Estimates for ideal, clean interfaces

Task: estimate the ML-estimated r²SCAN+rVV10 result for PdCoO2(0001) on monoclinic MoO2(10-1).
Answer: work of separation 2.7 J/m²

Task: estimate the ML-estimated r²SCAN+rVV10 result for Im-3m Mo(100) on Pm-3m NbRh3(100).
Answer: work of separation 5 J/m²

Task: estimate the ML-estimated r²SCAN+rVV10 result for ThN(111) on Sc2C(01-11).
Answer: work of separation 2.2 J/m²

Q: What does ML-estimated r²SCAN+rVV10 give for NdGa2(10-12) on ThOS(001) (remark: this method failed a lab check: work of separation)?
A: The work of separation is 1.2 J/m².

Q: What does ML-estimated r²SCAN+rVV10 give for Sr(111) on Nb2C(01−11) (remark: this method has passed no lab check, and failed one on pairs that react)?
A: The work of separation is 1.7 J/m².

Task: estimate the ML-estimated r²SCAN+rVV10 result for Cmcm CaAg(001) on Pnma NiSi(001).
Answer: work of separation 2.2 J/m²

Q: What does ML-estimated r²SCAN+rVV10 give for Gd2BiO2(001) on SrS2(100) (remark: this method failed a lab check: work of separation)?
A: The work of separation is 2.9 J/m².

Q: What does ML-estimated r²SCAN+rVV10 give for Cu2HgSiTe4(001) on AgInS2(101)?
A: The work of separation is 0.5 J/m².

Task: estimate the ML-estimated r²SCAN+rVV10 result for Na(110) on CaZn2P2(0001) (remark: this method failed a lab check: work of separation).
Answer: work of separation 0.7 J/m²

Q: What does ML-estimated r²SCAN+rVV10 give for Pt(111) on K2PtCl4(001) (remark: this method failed a lab check: work of separation)?
A: The work of separation is 0.3 J/m².

Q: What does ML-estimated r²SCAN+rVV10 give for SnO2(100) on TiO2(101) (P4_2/mnm)?
A: The work of separation is 2.1 J/m².

Q: What does ML-estimated r²SCAN+rVV10 give for Pnma NiSi(111) on Immm V3B4(001)?
A: The work of separation is 4.6 J/m².

Q: What does ML-estimated r²SCAN+rVV10 give for Al(001) on MoN(10−11) (remark: this method has passed no lab check, and failed one on pairs that react)?
A: The work of separation is 3.1 J/m².

Task: estimate the ML-estimated r²SCAN+rVV10 result for Ag(111) on WSi2(110) (molybdenum disilicide structure) (remark: this method has passed no lab check, and failed one on pairs that react).
Answer: work of separation 2.3 J/m²

Q: What does ML-estimated r²SCAN+rVV10 give for NbTe4(111) on Ti2AlC(0001)?
A: The work of separation is 3.1 J/m².

Q: What does ML-estimated r²SCAN+rVV10 give for BaSnO3(110) on XeF4(10-2)?
A: The work of separation is 2.3 J/m².